Properties predicted by machine learning

[ML-r2SCAN meta-GGA] Co-B-Ta amorphous alloy (11 at.% B and 6 at.% Ta, balance Co) (remark: a learned potential made the glass; the modulus is about 15% above a fully relaxed glass's): Young's modulus = 168 GPa